Approximate values from a learned model for real and hypothetical materials

| Formula | Symmetry | Method | Effective mass (holes) [m_e] |
|---|---|---|---|
| tetragonal GaCrPO6 | P4_2nm | ML-r2SCAN+U | 2.28 |